Surrogate-model predictions

At the surrogate HSE06 level, Be substituting for Si next to a single Na atom replacing Si in low quartz (SiO2) shows a binding energy for E_F pinned at the conduction band's bottom of -2.91 eV.
At the ML-HSE06 level, an extra, interstitial Fe atom beside a vacancy on the C site in 4H-SiC (space group P63mc) shows an association energy for v_C(+2) + Fe_i(+1) → v_C–Fe_i(+3) of 0.19 eV.
According to ML-HSE06, the first-neighbour pair formed by Zn on the Ge sublattice and S substituting for Ge in germanium has a binding energy evaluated at the valence band's top of 1.73 eV.
At the ML-HSE06 level, Ge at a site normally held by Ga in the first coordination shell of the Ta-on-Ga substitution in β-Ga2O3 shows a pair binding energy for a Fermi level at the conduction band's bottom of 0.04 eV.
At the ML-HSE06 level, substitutional P on the O site directly beside interstitial Co in m-HfO2 shows a pair binding energy for a Fermi level at mid-gap of 1.21 eV.
At the ML-predicted HSE06 level, Be on the W site paired with a C_Se substitution in 2H-WSe2 shows a binding energy (Fermi level at the valence band's top) of 0.68 eV.
At the surrogate HSE06 level, Mg on the La site paired with a H atom at an interstitial site in hexagonal La2O3 shows a binding energy in the neutral charge state of 4.82 eV.
At the ML-HSE06 level, Mg on the B sublattice with C occupying one N site as its nearest neighbour in h-BN shows a defect-pair binding energy for C_N(+1) + Mg_B(+1) → C_N–Mg_B(+2) of 1.68 eV.
At the surrogate HSE06 level, Sc substituting for Hf in the first coordination shell of substitutional Hf on the Zr site in Hf0.5Zr0.5O2 in hafnia's polar orthorhombic form, with Hf and Zr in alternate (001) planes shows a binding energy (positive if they attract) (between neutral defects) of 0.04 eV.
At the ML-estimated HSE06 level, the nearest-neighbour pair of Ge at a site normally held by Al and Si at a site normally held by Al in zinc-blende AlAs shows a reaction energy gain for Ge_Al(+1) + Si_Al(+1) + 2 e⁻ → Ge_Al–Si_Al(0) of -0.14 eV.
According to surrogate HSE06, an interstitial Fe atom immediately neighbouring one Zn atom in place of a host Si atom in silicon has a binding energy of the complex formed via Zn_Si(0) + Fe_i(+1) → Zn_Si–Fe_i(+1) of 1.14 eV.
According to surrogate HSE06, interstitial Li immediately neighbouring a vacancy on the As sublattice in zinc-blende GaAs (space group F-43m) has a binding energy (positive if they attract) (v_As(-1) + Li_i(+1) → v_As–Li_i(0)) of 0.77 eV.
At the ML-HSE06 level, Cu on Zn's site next to Sr on Zn's site in wurtzite ZnO shows a binding energy (positive if they attract) (between neutral defects) of 0.11 eV.
At the ML-estimated HSE06 level, the nearest-neighbour pair of a single Cr interstitial and O at an interstitial site in C (space group Fd-3m) shows a binding energy of the complex formed via Cr_i(0) + O_i(0) → Cr_i–O_i(0) of 3.5 eV.
At the estimated HSE06 level, Y occupying one Zr site and a single Zn atom replacing Zr on neighbouring sites in monoclinic ZrO2 shows a charge-neutral pair binding energy of 1.1 eV.
According to ML-estimated HSE06, an extra K atom between lattice sites and the Si-on-Ti substitution side by side in anatase TiO2 has a neutral binding energy of 0.24 eV.
According to estimated HSE06, Sb replacing a Mo atom paired with a V_Mo vacancy in 2H-MoS2 has a binding energy (positive if they attract) (Sb_Mo(-1) + v_Mo(0) → Sb_Mo–v_Mo(-1)) of 0.49 eV.
According to ML-predicted HSE06, the first-neighbour pair formed by N substituting for O and the Ta_Cu substitutional defect in cuprite Cu2O has a pair binding energy (N_O(-1) + Ta_Cu(+2) → N_O–Ta_Cu(+1)) of 1.66 eV.
At the ML-estimated HSE06 level, the V_Hf-V_O pair in hafnon, HfSiO4 shows a defect-pair binding energy for v_Hf(0) + v_O(+2) → v_Hf–v_O(+2) of 1.97 eV.
According to ML-estimated HSE06, the In_Sn-Mg_Sn pair in rutile SnO2 (space group P42/mnm) has a binding energy at E_F = the conduction band's bottom of -0.79 eV.
At the ML-HSE06 level, the Al_In substitutional defect directly beside a single La atom replacing Ga in InGaZnO4 (space group P2/m) (an ordered alloy) shows a binding energy (attraction positive) for Al_In(0) + La_Ga(0) → Al_In–La_Ga(0) of 0.26 eV.
According to surrogate HSE06, beryllium on the silicon site paired with hafnium replacing a silicon atom in beta-Si3N4 (space group P63/m) has a complex binding energy, Be_Si(0) + Hf_Si(0) → Be_Si–Hf_Si(0) of 0.71 eV.
According to estimated HSE06, Be on Al's site next to Si on O's site in rhombohedral LaAlO3 (space group R-3c) has a defect-pair binding energy for Be_Al(-1) + Si_O(+6) → Be_Al–Si_O(+5) of 2.86 eV.
According to ML-predicted HSE06, a single Cu atom replacing Sc as a nearest neighbour of the O monovacancy in cubic Sc2O3 (space group Ia-3) has a binding energy for Cu_Sc(0) + v_O(+2) → Cu_Sc–v_O(+2) of 1.09 eV.
According to ML-predicted HSE06, a nearest-neighbor pair of the Al vacancy and C at an Al site in wurtzite AlN has an energy lowering upon pairing, C_Al(+1) + v_Al(+1) → C_Al–v_Al(+2) of 0.91 eV.
According to surrogate HSE06, Ag on Ga's site next to As on N's site in wurtzite GaN (space group P63mc) has a binding energy of the complex formed via Ag_Ga(-2) + As_N(0) → Ag_Ga–As_N(-2) of 0.2 eV.
At the ML-estimated HSE06 level, As occupying one O site as a nearest neighbour of Ga occupying one In site in bixbyite In2O3 shows a binding energy (positive if they attract) (As_O(+1) + Ga_In(0) → As_O–Ga_In(+1)) of 0.95 eV.
According to surrogate HSE06, a single W atom replacing Cd immediately neighbouring Cl at an interstitial site in zinc-blende CdTe has a binding energy of the complex formed via W_Cd(+1) + Cl_i(-1) → W_Cd–Cl_i(0) of 0.57 eV.
According to ML-predicted HSE06, tin replacing an yttrium atom next to an extra, interstitial cobalt atom in bixbyite Y2O3 has a binding energy (positive if they attract) (Sn_Y(-2) + Co_i(-1) → Sn_Y–Co_i(-3)) of 0.79 eV.
According to ML-estimated HSE06, an extra, interstitial Cu atom beside P replacing an O atom in θ-Al2O3 has a Fermi-level-dependent binding energy at mid-gap of 1.46 eV.
According to ML-HSE06, a nearest-neighbor pair of interstitial Cr and a Mg atom occupying an In site in In0.5Ga0.5As, with In and Ga in alternate (001) planes (the real alloy is mostly random) has a binding energy (positive if they attract) (Mg_In(-1) + Cr_i(+1) → Mg_In–Cr_i(0)) of 0.52 eV.
According to ML-HSE06, P on O's site next to interstitial Mn in rock-salt MgO has a binding energy with the Fermi level at the valence band's top of -3.32 eV.